Surrogate-model predictions

alpha-Al2O3 (space group R-3c), single Y atom replacing Al immediately neighbouring a single Zr atom replacing Al by ML-estimated HSE06 (remark: shallow levels aren't counted) => 0/-1 level relative to the VBM 6.99 eV
4H-SiC, Pd_C substitutional defect in the first coordination shell of Be on the Si sublattice by ML-HSE06 (remark: shallow levels aren't counted) => energy of the 0/-1 transition above the valence band top 1.7 eV
diamond cubic Si (space group Fd-3m), Be on the Si sublattice and the Sn-on-Si substitution side by side by surrogate HSE06 (remark: shallow levels aren't counted) => -1/-2 thermodynamic level (from VBM) 0.4 eV
α-quartz SiO2, Sr_Si-V_O complex by estimated HSE06 (remark: shallow levels aren't counted) => transition level above valence band (0/-1) 4.75 eV
monoclinic HfO2 (space group P21/c), nearest-neighbour pair of an interstitial K atom and interstitial F by ML-predicted HSE06 (remark: shallow levels aren't counted) => location of ε(+1/0) above the valence band edge 1.03 eV
wurtzite AlN, substitutional As on the N sublattice next to Zr in place of one Al atom by ML-estimated HSE06 (remark: shallow levels aren't counted) => ε(+4/+3) − E_V 0.14 eV
zinc-blende ZnS (space group F-43m), In on Zn's site next to Sc on Zn's site by estimated HSE06 (remark: shallow levels aren't counted) => +2/+1 thermodynamic level (from VBM) 2.7 eV
hexagonal La2O3, sodium at a lanthanum site next to phosphorus replacing an oxygen atom by estimated HSE06 (remark: shallow levels aren't counted) => transition level above valence band (+3/+1) 2.63 eV
wurtzite BeO, Be on O's site next to P on O's site by estimated HSE06 (remark: shallow levels aren't counted) => ε(+5/+4) above the valence band maximum 0.27 eV
beta-Ga2O3 (space group C2/m), Mo on Ga's site next to N on O's site by ML-estimated HSE06 (remark: shallow levels aren't counted) => position of the +4/+2 level above the VBM 0.5 eV
anatase TiO2, Mo on Ti's site next to Mo on Ti's site by ML-HSE06 (remark: shallow levels aren't counted) => ε(+4/+3) − E_V 2.75 eV
β-Si3N4, P-on-Si substitution adjacent to the Zr-on-Si substitution by estimated HSE06 (remark: shallow levels aren't counted) => transition level above valence band (+1/-1) 3.65 eV
alpha-quartz GeO2, Ba in place of one Ge atom beside substitutional Ag on the Ge sublattice by ML-estimated HSE06 (remark: shallow levels aren't counted) => -1/-2 ionization level above the VBM 3.3 eV
HfZrO4 (space group Pc), Lu on Zr's site next to Ta on Hf's site, an ordered alloy by ML-HSE06 (remark: shallow levels aren't counted) => ε(-2/-4) referenced to the valence band edge 5.23 eV
ZB InP, Li on In's site next to interstitial O by ML-predicted HSE06 (remark: shallow levels aren't counted) => ε(0/-1) above the valence band maximum 0.45 eV
wurtzite GaN (space group P63mc), nearest-neighbor pair of Si replacing a N atom and F at a N site by estimated HSE06 (remark: shallow levels aren't counted) => +3/+2 level, VBM-referenced 0.35 eV
m-ZrO2, Li on Zr's site next to Si on Zr's site by ML-HSE06 (remark: shallow levels aren't counted) => transition level above valence band (-1/-3) 1.83 eV
hafnon, HfSiO4, 1NN complex of a single Zr atom replacing Hf with an extra Mn atom between lattice sites by estimated HSE06 (remark: shallow levels aren't counted) => ε(+1/0) above the valence band maximum 4.33 eV
InGaZnO4 (space group P2/m), empty In lattice site immediately neighbouring substitutional Ca on the In site, an ordered alloy by ML-predicted HSE06 (remark: shallow levels aren't counted) => transition level above valence band (-3/-4) 2.09 eV